Machine-learning estimates, not calculations

Compound & Method & Work of separation [J/m²] \\
\hline
Fm-3m Co(110) on I4/mcm CoSn2(100) & ML-r2SCAN+rVV10 & 2.81 \\
cubic SrHg(100) deposited on bcc Cs(100) & ML-r2SCAN+rVV10 & 0.66 \\